Machine-learning estimates (not simulated directly):

ML-r²SCAN+U+rVV10 run on Ge(SO4)2 (P42nm, No. 102) finished: effective mass of holes = 6.4 mₑ
ML-r²SCAN+U run on Y2MnWO6 (P21/c) finished: effective mass of holes = 4.7 mₑ